largely disordered PtTi/a-HfSiO4 stack; ML-r2SCAN (remark: a learned potential made the glass; this method failed a lab check); effective work function: 4.16 eV
Sn3Pt/a-SiO2 stack; ML-r2SCAN (remark: a learned potential made the glass; this method failed a lab check); effective work function: 4.19 eV
crystalline W3AlN4 on amorphous HfO2; ML-r2SCAN (remark: a learned potential made the glass; this method failed a lab check); effective work function: 4.20 eV
CoSr/a-ZrO2 stack; ML-r2SCAN (remark: a learned potential made the glass; this method failed a lab check); effective work function: 3.54 eV
crystalline HfCaN2/a-ZrO2 stack; ML-r2SCAN (remark: a learned potential made the glass; this method failed a lab check); effective work function: 3.78 eV
Ga3Hf on amorphous Al2O3; ML-r2SCAN (remark: a learned potential made the glass; this method failed a lab check); effective work function: 4.02 eV
Tl3Al on amorphous HfSiO4; ML-r2SCAN (remark: a learned potential made the glass; this method failed a lab check); effective work function: 3.97 eV
V3Nb/a-ZrO2 stack; ML-r2SCAN (remark: a learned potential made the glass; this method failed a lab check); effective work function: 3.91 eV
PtTa/a-ZrO2 stack; ML-r2SCAN (remark: a learned potential made the glass; this method failed a lab check); effective work function: 4.14 eV
crystalline AgZrN2/a-ZrO2 stack, with 4.5 O/nm² at the interface; ML-r2SCAN (remark: a learned potential made the glass; this method failed a lab check); effective work function: 4.25 eV
Pt3Bi/a-SiO2 stack; ML-r2SCAN (remark: a learned potential made the glass; this method failed a lab check); effective work function: 4.12 eV
largely disordered Zr3Zn on amorphous Al2O3; ML-r2SCAN (remark: a learned potential made the glass; this method failed a lab check); effective work function: 3.67 eV